Machine-learning estimates, not calculations

{"formula": "monoclinic Ta2Se3(10-1)/hexagonal Nb3Se4(10-10) stack", "xc": "ML-estimated r²SCAN+rVV10", "work of separation [J/m²]": 1.46}
{"formula": "hexagonal Co(0001)/rhombohedral Bi2Se3(0001) stack", "xc": "ML-estimated r²SCAN+rVV10", "remark": "this method failed a lab check: work of separation", "work of separation [J/m²]": 1.06}
{"formula": "monoclinic LaVO4(001)/cubic OsSi(110) stack", "xc": "ML-estimated r²SCAN+rVV10", "work of separation [J/m²]": 1.16}
{"formula": "cubic Co2FeAl(100)/cubic InP(110) stack", "xc": "ML-estimated r²SCAN+rVV10", "remark": "this method failed a lab check: work of separation", "work of separation [J/m²]": 2.76}
{"formula": "cubic Pt(110)/hexagonal Ti3Al(0001) stack", "xc": "ML-estimated r²SCAN+rVV10", "work of separation [J/m²]": 5.76}
{"formula": "rhombohedral Bi4Se3(0001)/hexagonal ZnO(0001)A stack", "xc": "ML-estimated r²SCAN+rVV10", "remark": "this method failed a lab check: work of separation", "work of separation [J/m²]": 1.02}
{"formula": "cubic ScSb(100)/cubic Li2Se(110) stack", "xc": "ML-estimated r²SCAN+rVV10", "remark": "this method failed a lab check: work of separation", "work of separation [J/m²]": 0.76}
{"formula": "trigonal CaCd2Sb2(0001)/trigonal CaZn2P2(0001) stack", "xc": "ML-estimated r²SCAN+rVV10", "work of separation [J/m²]": 0.76}
{"formula": "cubic ZrMo2(110)/monoclinic Ga2Se3(010) stack", "xc": "ML-estimated r²SCAN+rVV10", "remark": "this method failed a lab check: work of separation", "work of separation [J/m²]": 2.69}
{"formula": "rhombohedral CaSnF6(11-20)/tetragonal Ba2PbO4(001) stack", "xc": "ML-estimated r²SCAN+rVV10", "work of separation [J/m²]": 0.82}
{"formula": "Fm-3m Ag(100) on P-6m2 NbN(10-12)", "xc": "ML-estimated r²SCAN+rVV10", "work of separation [J/m²]": 2.8}
{"formula": "P4/nmm TaMoN(001) on Fm-3m Cs2GeF6(110)", "xc": "ML-estimated r²SCAN+rVV10", "remark": "this method failed a lab check: work of separation", "work of separation [J/m²]": 0.7}
{"formula": "hexagonal ScB2(10-11)/cubic TmIn3(110) stack", "xc": "ML-estimated r²SCAN+rVV10", "work of separation [J/m²]": 2.24}
{"formula": "hexagonal Cr2AlC(10-10)/tetragonal CuGaSe2(101) stack", "xc": "ML-estimated r²SCAN+rVV10", "remark": "this method failed a lab check: work of separation", "work of separation [J/m²]": 1.35}
{"formula": "cubic YAg(100)/orthorhombic Ag3Sn(001) stack", "xc": "ML-estimated r²SCAN+rVV10", "work of separation [J/m²]": 2.49}
{"formula": "In(101) on Sb2O3(100) (valentinite structure)", "xc": "ML-estimated r²SCAN+rVV10", "remark": "this method failed a lab check: a work of adhesion's change between two substrates", "work of separation [J/m²]": 0.23}
{"formula": "Pm-3m YMg(111) on P42/mnm TaO2(110)", "xc": "ML-estimated r²SCAN+rVV10", "work of separation [J/m²]": 2.31}
{"formula": "orthorhombic ScGe(111)/tetragonal TaP(001) stack", "xc": "ML-estimated r²SCAN+rVV10", "work of separation [J/m²]": 3.64}
{"formula": "cubic PrH2(111)/orthorhombic TaB(001) stack", "xc": "ML-estimated r²SCAN+rVV10", "work of separation [J/m²]": 2.38}
{"formula": "cubic PrN(100)/TiO2(100) (P42/mnm) stack", "xc": "ML-estimated r²SCAN+rVV10", "work of separation [J/m²]": 0.9}
{"formula": "tetragonal FePd(101)/tetragonal NbPd3(001) stack", "xc": "ML-estimated r²SCAN+rVV10", "work of separation [J/m²]": 4.08}
{"formula": "Fm-3m Be2C(111) on R-3 CaSnO3(01-12)", "xc": "ML-estimated r²SCAN+rVV10", "work of separation [J/m²]": 1.62}
{"formula": "Fm-3m Ni(110) on Pmn21 WTe2(001)", "xc": "ML-estimated r²SCAN+rVV10", "work of separation [J/m²]": 1.71}
{"formula": "hexagonal ThNi2(0001)/cubic AlP(111)B stack", "xc": "ML-estimated r²SCAN+rVV10", "remark": "this method failed a lab check: work of separation", "work of separation [J/m²]": 3.54}
{"formula": "Pnma Cr3C2(001) on P4/nmm ThOSe(001)", "xc": "ML-estimated r²SCAN+rVV10", "remark": "this method failed a lab check: work of separation", "work of separation [J/m²]": 1.71}
{"formula": "cubic AgCl(100)/orthorhombic RuAl2(001) stack", "xc": "ML-estimated r²SCAN+rVV10", "work of separation [J/m²]": 1.19}
{"formula": "cubic SrHg(100)/cubic BeS(100) stack", "xc": "ML-estimated r²SCAN+rVV10", "remark": "this method failed a lab check: work of separation", "work of separation [J/m²]": 1.44}
{"formula": "cubic ScS(100)/cubic HoTl(110) stack", "xc": "ML-estimated r²SCAN+rVV10", "work of separation [J/m²]": 1.32}
{"formula": "P-6m2 WC(10-11) on Fm-3m SrF2(111)", "xc": "ML-estimated r²SCAN+rVV10", "remark": "this method failed a lab check: work of separation", "work of separation [J/m²]": 0.78}
{"formula": "orthorhombic W2C(010)/cubic VH2(110) stack", "xc": "ML-estimated r²SCAN+rVV10", "work of separation [J/m²]": 4.17}
{"formula": "tetragonal MoB(001)/SiO2(001) (P41212) stack", "xc": "ML-estimated r²SCAN+rVV10", "remark": "this method failed a lab check: work of separation", "work of separation [J/m²]": 1.86}
{"formula": "cubic ZrIr3(111)/hexagonal GaS(0001) stack", "xc": "ML-estimated r²SCAN+rVV10", "remark": "this method failed a lab check: work of separation", "work of separation [J/m²]": 1.18}